Neural-network predictions for possibly hypothetical materials (not simulated directly).

compound, space group, theory, shear modulus G [GPa]
Hf3Mn4Sn4, Cmc2_1, ML-r2SCAN, 47
Ca2Sn8Ni3Ir5, Cmmm, ML-r2SCAN, 54
La4In3F, P4/mmm, ML-r2SCAN, 23
C11H13CuNO6, P-31m, ML-r2SCAN, 8
CsCuTe2, P2_1/c, ML-r2SCAN, 9
LiScS2, Pna2_1, ML-r2SCAN, 16
La3Ag2Pd6Pb, C2, ML-r2SCAN, 27
Ca4La2O9, R-3c, ML-r2SCAN, 43
Sm3Fe3Sn, Pmn21, ML-r2SCAN, 31
Ru4ZnAl6Si, P2, ML-r2SCAN, 119
LiCa2NiN2, P4_2/mnm, ML-r2SCAN, 45
Ca2MnIrO6, R3, ML-r2SCAN, 61
MnRhAu, I4mm, ML-r2SCAN, 61
RbSiAg2H3Br4, P-1, ML-r2SCAN+rVV10, 6
CaCuHgP2O8, Immm, ML-r2SCAN, 35
LiCa3Ni4H12, Im-3m, ML-r2SCAN, 62
Ca7Mn11In2, P4mm, ML-r2SCAN, 27
Bi6FeV3O18, P1, ML-r2SCAN, 32
Sr2La2As3, R-3m, ML-r2SCAN+rVV10, 14
Ge2Si5As5, P2/m, ML-r2SCAN+rVV10, 22
Ca2YGeN, C2/m, ML-r2SCAN+rVV10, 50
Ba2Nb5V3O12, Cmmm, ML-r2SCAN, 117
SrSnOSe, Pnma, ML-r2SCAN+U, 18
NbW2Mo5, I4/mmm, ML-r2SCAN, 127